Neural-network predictions for real and hypothetical materials (not first-principles results):

Calculations on the Mg_In defect in InAgTeSe (space group Cc, monoclinic) with ML-r²SCAN+rVV10 with HSE06 band edges (remark: further charges may be stable) yield a (0/-1) level relative to the valence band maximum of 0.0 eV.